Surrogate-model predictions

Silicon-vacancy-assisted migration of silicon-site indium in SiC in F-43m, #216 (3C, -2 charge state) was studied in ML-predicted DFT-r2SCAN, where its migration barrier equals 3.87 eV.
Within ML-predicted DFT-r2SCAN, Nb migration by the vacancy mechanism in InP in F-43m (zinc-blende, on In's site, paired with a vacancy of In, charge -2) is found to have a migration barrier of 1.83 eV.